Estimates, from a fitted model

Columns: ML-estimated bulk modulus [gigapascals]; ML-estimated Young's modulus [GPa]; ML-estimated volume per atom [Å³/atom]; ML-estimated hardness [GPa]; ML-estimated melting temperature T_m [kelvin]
Tl1.9K0.1O: 25.0, 28.1, 22.9, 0.85, 815
Fe2.925Ca0.081Mg0.0483Zn0.0207Al1.9Si3O12: 178, 234, 9.58, 13.8, 1728
Li2Ir2ClO4: 82, 92, 12.27, 5.2, 1223
CsZnF3: 43.3, 58, 17.15, 1.90, 991
Ta2.18Mo1.82: 226, 227, 16.79, 4.45, 2823
NiMoH2Se5 (C2/c): 23.1, 33.3, 20.1, 2.16, 766
AlMo2N: 216, 281, 12.59, 6.3, 2004
Al0.2Fe0.8O2H: 146, 175, 8.63, 6.7, 1207
TaOs4P12: 205, 291, 14.78, 12.7, 1846
ZnAsPb3F19: 26.1, 36.1, 14.35, 1.66, 583
HfNb5C6 (#12): 287, 485, 11.22, 22.9, 3523
Ti3Ge: 119, 165, 16.29, 9.0, 1851
MnP0.92As0.08Se3: 33.8, 43.3, 23.7, 1.91, 1060
La0.95Y0.05Cu0.4Te2: 53, 68, 29.8, 2.21, 1534
K0.56Na1.44MgC2O6 (#166): 61, 84, 11.15, 2.94, 1047
LiH2 (#62): 17.5, 44.1, 8.18, 1.30, 422